Approximate values from a learned model for materials that may not exist (not simulated directly)

With ML-DFT-r2SCAN, we obtain for Cr₃HfInSe₈ [R3m] a hole mass (in the ab plane) of 2.65 m_e.